Output of a DFT surrogate for possibly hypothetical materials (not simulated directly)

According to ML-r²SCAN+rVV10, monoclinic Rb2PtTeSe (C2, #5) has a hole eff. mass of 1.42 m₀.
According to an ML model of a calculation of effective masses (r²SCAN on HSE06's structure, without spin-orbit coupling), tetragonal GaC2 (P41212, #92) has an average hole effective mass of 1.04 m₀.
According to ML-r2SCAN, triclinic CsTm4Sc5S14 (P-1, #2) has a hole eff. mass of 1.14 m₀.
According to ML-r2SCAN, NaHgRhF6 (P-31c) has a hole eff. mass of 15.5 m₀.
At the ML-r²SCAN+rVV10 level, Sr11P10 (Immm) shows a hole eff. mass of 0.94 m₀.
At the ML-r²SCAN+rVV10, averaged at 300 K level, Cs4KCuO3 (Immm) shows an average hole effective mass of 3.9 m₀.
At the ML-r²SCAN+rVV10 level, monoclinic ordered Cs1.5K0.5TlCl3 (C2/m, #12) shows a hole eff. mass of 6.2 m₀.
According to ML-r²SCAN+rVV10, Ca3CdAg4Cl12 (P321) has a hole eff. mass of 4.5 m₀.